ML estimates for known or invented materials.

a-As41Y59 / ML-r2SCAN+rVV10 (remark: a learned potential made the glass) / density: 5.13 g cm⁻³
a-P33Sb15Se52 / ML-r2SCAN+rVV10 (remark: a learned potential made the glass) / density: 4.18 g cm⁻³
amorphous 31.6B2O3-51.3SiO2-17.1GeO2 (mol%) / ML-r2SCAN+rVV10 (remark: a learned potential made the glass) / density: 2.25 g cm⁻³
amorphous Sb83Ga13Zn4 oxide / ML-r2SCAN+rVV10 (remark: a learned potential made the glass) / density: 5.72 g cm⁻³
amorphous La55In29Nb16 oxide / ML-r2SCAN+rVV10 (remark: a learned potential made the glass) / density: 6.17 g cm⁻³
a-Sn19Si10Se71 / ML-r2SCAN+rVV10 (remark: a learned potential made the glass) / density: 4.42 g cm⁻³
a-Ga41Te33S26 / ML-r2SCAN+rVV10 (remark: a learned potential made the glass) / density: 4.68 g cm⁻³
amorphous Ge40Au40Fe20 oxide / ML-r2SCAN+rVV10 (remark: a learned potential made the glass) / density: 6.32 g cm⁻³